Surrogate-model predictions for real and hypothetical materials (not first-principles results):

[ML-r²SCAN+rVV10] SnGe7S16 [Ibam], (010) surface, from the bulk band edges: valence band maximum below the vacuum level = 6.6 eV
[ML-r2SCAN] MnTeS [P-1], neutral S vacancy, S-rich: formation energy = 1.6 eV
[ML-HSE06] rhombohedral Sr6CaHf(BO3)6 [R-3], Ta incorporated on the Hf sublattice (remark: further charges may be stable): (+1/0) thermodynamic transition level above the valence band edge = 4.0 eV
[ML-PBEsol] hexagonal LuHf3Be4P4 [P-6m2], (11-21) facet: surface energy γ = 1.7 J/m^2
[ML-r²SCAN+rVV10] amorphous Ta45Hf36Lu19 oxide (remark: a learned potential made the glass): mass density (ρ) = 8.7 g/cm^3
[ML-r²SCAN+rVV10] triclinic Ag5Hf2F13 [P-1]: CBM effective mass = 0.6 m_0
[ML-HSE06] cubic Gd3W2P3N12 [Ia-3d], Ga incorporated on the Gd sublattice (remark: further charges may be stable): (0/-1) thermodynamic transition level above the valence band edge = 1.7 eV
[ML-r²SCAN+rVV10] a-Si0.72Ba0.28OxNy (N/(N+O) = 0.46) (remark: a learned potential made the glass): mass density (ρ) = 3.7 g/cm^3